1. Ni6GeSc [P4/mmm]: ML-HSE06 predicted band gap 0.00 eV